## orthorhombic MgHg2S3 (Imm2, #44), Ir substitutional on Mg (Ir_Mg), in the growth that favours it most
ML-r²SCAN+rVV10 with HSE06 band edges results
remark: further charges may be stable
formation energy with Fermi level in mid gap: 1.44 eV